| Formula | Space group | Method | Estimated band gap [eV] |
|---|---|---|---|
| Ca3Cr2O7 | I4/mmm | ML-HSE | 1.98 |
| YScCBr2 | #156 | ML-HSE | 1.53 |
| Li13Cu15Te14 | P3 | ML-HSE06+D3 | 1.70 |
| Mo7Ag26O34 | #5 | ML-HSE | 1.80 |
| Sb2Ti2O9 | #167 | ML-HSE | 3.71 |
| GaCaSr4SiB2N5 | #14 | ML-GW (G0W0@HSE06) | 1.83 |
| VMn3Ba2O9 | #12 | ML-HSE | 1.78 |
| I6HfF12 | R-3 | ML-HSE | 2.09 |
| CePbBr6 | #148 | ML-HSE | 1.94 |
| ZrSi2O6 | #162 | ML-G0W0 with spin-orbit coupling | 6.67 |
| Cs4KCuS3 | P2 | ML-HSE | 2.55 |
| Ir7Co14Zn2TiO32 | #31 | ML-HSE | 1.96 |